Estimates for ideal, clean interfaces

formula & theory & work of separation [J/m²] \\
\hline
Fm-3m Ba2MgWO6(110) on P63mc ZnO(11-20) & ML-predicted r²SCAN+rVV10 & 0.93 \\